Surrogate-model predictions

{"compound": "zinc-blende SiGe", "system": "nearest-neighbor pair of a Na_i interstitial and a vacant Si site, an ordered alloy", "method": "ML-estimated HSE06", "binding energy of the -1 complex [eV]": 1.23}
{"compound": "rhombohedral LaAlO3", "system": "complex of As replacing a La atom and N substituting for O", "method": "estimated HSE06", "remark": "shallow levels aren't counted", "ε(+1/-1) above the valence band maximum [eV]": 2.69}
{"compound": "wurtzite ZnO", "system": "nearest-neighbour configuration of the K_Zn substitutional defect and Be substituting for Zn", "method": "ML-HSE06", "remark": "shallow levels aren't counted", "ε(0/-1) above the valence band maximum [eV]": 0.88}
{"compound": "silicon", "system": "1NN complex of interstitial Co with one Co atom in an interstitial position", "method": "ML-predicted HSE06", "equilibrium binding energy at the conduction band's bottom [eV]": 0.52}
{"compound": "monoclinic HfO2", "system": "Ba atom occupying a Hf site next to interstitial Be", "method": "ML-predicted HSE06", "remark": "shallow levels aren't counted", "E(0/-2) − E_VBM [eV]": 4.79}
{"compound": "corundum (Al2O3)", "system": "Y substituting for Al directly beside the C_i defect", "method": "estimated HSE06", "remark": "shallow levels aren't counted", "ε(-1/-2) − E_V [eV]": 5.48}
{"compound": "anatase TiO2", "system": "single Cl interstitial as a nearest neighbour of the Zr_Ti substitutional defect", "method": "estimated HSE06", "energy released by the reaction Zr_Ti(0) + Cl_i(+1) → Zr_Ti–Cl_i(+1) [eV]": 0.06}
{"compound": "3C-SiC", "system": "O_C-Pd_C complex", "method": "ML-estimated HSE06", "complex binding energy for total charge 0 [eV]": 2.25}
{"compound": "tetragonal ZrO2", "system": "interstitial K in the +1 charge state", "method": "ML-estimated r2SCAN", "migration barrier [eV]": 1.7}
{"compound": "fluorite CeO2", "system": "F replacing an O atom next to interstitial Cr", "method": "ML-predicted HSE06", "remark": "shallow levels aren't counted", "energy of the +5/+4 transition above the valence band top [eV]": 1.33}
{"compound": "Hf0.5Zr0.5O2 in hafnia's polar orthorhombic form, with Hf and Zr in alternate (001) planes", "system": "Al on the Zr sublattice with Ag substituting for Zr as its nearest neighbour", "method": "estimated HSE06", "binding energy (positive if they attract) (Ag_Zr(-3) + Al_Zr(-1) → Ag_Zr–Al_Zr(-4)) [eV]": -0.01}
{"compound": "InGaZnO4", "space_group": "P2/m", "system": "Al on Zn's site next to S on O's site, an ordered alloy", "method": "estimated HSE06", "binding energy (positive if they attract) (between neutral defects) [eV]": -0.15}
{"compound": "bulk 2H-WSe2", "system": "substitutional Cl on the Se sublattice next to Ga in place of one W atom", "method": "ML-estimated HSE06", "remark": "shallow levels aren't counted", "0/-1 transition level relative to the CBM (downward) [eV]": 1.31}
{"compound": "cubic BAs", "space_group": "F-43m", "system": "Mn atom occupying a B site next to an extra, interstitial Cl atom", "method": "ML-HSE06", "binding energy associated with Mn_B(0) + Cl_i(0) → Mn_B–Cl_i(0) [eV]": 0.65}
{"compound": "YF3", "space_group": "Pnma", "system": "interstitially diffusing Sn [+4], orthorhombic", "method": "estimated r2SCAN", "migration barrier [eV]": 2.09}
{"compound": "wurtzite AlN", "system": "Zn atom occupying an Al site beside a Zn_Al substitution", "method": "ML-HSE06", "E_B (neutral) [eV]": 0.17}
{"compound": "zircon (ZrSiO4)", "system": "Ga occupying one Si site adjacent to Ga occupying one Si site", "method": "ML-HSE06", "remark": "shallow levels aren't counted", "thermodynamic +1/0 level above the valence band [eV]": 0.33}
{"compound": "C", "space_group": "Fd-3m", "system": "F at an interstitial site and an interstitial H atom on neighbouring sites", "method": "ML-HSE06", "remark": "shallow levels aren't counted", "transition level above valence band (0/-1) [eV]": 3.65}
{"compound": "germanium", "system": "complex of substitutional C on the Ge sublattice and a Sb_Ge substitution", "method": "estimated HSE06", "association energy for C_Ge(0) + Sb_Ge(+1) + e⁻ → C_Ge–Sb_Ge(0) [eV]": 0.06}
{"compound": "rutile SnO2", "space_group": "P42/mnm", "system": "complex of In in place of one Sn atom and an extra, interstitial Cl atom", "method": "surrogate HSE06", "remark": "shallow levels aren't counted", "transition level for +1/0 relative to the VBM [eV]": 0.76}
{"compound": "bulk 2H-WS2", "system": "Mg on W's site next to N on S's site", "method": "ML-predicted HSE06", "remark": "shallow levels aren't counted", "thermodynamic charge transition level (-1/-2) from the valence band [eV]": 0.79}
{"compound": "cubic GaAs", "system": "complex of a Mg_Ga substitution and an extra, interstitial N atom", "method": "ML-estimated HSE06", "neutral-state association energy [eV]": 1.08}
{"compound": "rutile GeO2", "system": "Ge_O-Na_i pair", "method": "estimated HSE06", "binding energy (attraction positive) for Ge_O(+4) + Na_i(+1) → Ge_O–Na_i(+5) [eV]": -1.11}
{"compound": "cubic Y2O3", "space_group": "Ia-3", "system": "N replacing an O atom next to a Co interstitial", "method": "estimated HSE06", "binding energy of the complex formed via N_O(+2) + Co_i(+2) → N_O–Co_i(+4) [eV]": -0.69}